crystal	functional	remark	work of separation W_sep [J m⁻²]
cubic RbI (110)/tetragonal MgF₂ (110) junction	ML-r2SCAN+rVV10	this method failed a lab check	0.4
fcc Pt (111)/rhombohedral Bi₂Te₂Se (0001) junction	ML-r2SCAN+rVV10	this method failed a lab check	1.4